Estimates, from a fitted model

For each compound: ML-estimated formation enthalpy [eV atom⁻¹]; ML-estimated Debye characteristic temperature [K]; ML-estimated point of fusion [K]; ML-estimated bulk modulus [GPa]; ML-estimated total thermal conductivity [W/(cm K)]
Ca2PHO5 | -2.91 504 1551 77 0.0257
TmAlGe | -0.66 334 1640 80 0.221
Ta3Tl | 0.09 197 1987 170 0.111
Sn3Al | -0.08 206 624 54 0.382
CsRbCl2 | -2.27 165 895 17 0.0092
K6MnCr2S7 | -1.25 235 1173 26 0.0120
Ba4PdO6 (R-3c) | -2.39 297 1823 90 0.0150
Cu(HS)2 | -0.22 289 629 31 0.0346
Os0.2Ir0.8O2 | -0.90 419 1792 300 0.57
RhSn4 | -0.30 247 968 80 0.167
Sc3O4 | -3.89 694 2712 200 0.227
Sr3Zn22 | -0.21 338 1028 68 0.274
Li3GdBr6 | -1.95 188 810 23 0.0079
Rb2SnF6 | -2.97 218 981 23 0.0234
NCl3 | 0.09 160 192 6.8 0.0158
B8Mn11 (Pbam) | -0.39 725 1806 220 0.207
FeSnF7 | -2.60 331 887 19 0.0381
TiGeSe4 | -0.77 226 1084 34 0.0124
Li15Mo3AsO19 | -2.22 552 1245 80 0.0233
Eu2ZrAg2O6 | -2.62 318 1800 120 0.0246
CuSeO4 | -0.82 341 854 54 0.0310
BaTa2O6 (P-31m) | -3.23 342 2015 100 0.0305
NdGe2O6 | -2.56 486 1724 150 0.055
CaCoGe2 | -0.49 340 1302 80 0.157
AgYF4 | -3.32 316 1163 90 0.0160
RuAs0.1P1.9 | -0.59 626 1656 190 0.212
SiNi2Te | -0.37 253 1227 80 0.207
Ir0.19Co0.81O2 | -1.05 469 1235 130 0.122
CuGe | 0.00 330 735 100 0.53
NaIn2 | -0.17 183 678 31 0.273
K2I2O4 | -1.08 193 744 25 0.0151
PtH2 | 0.07 277 779 140 0.331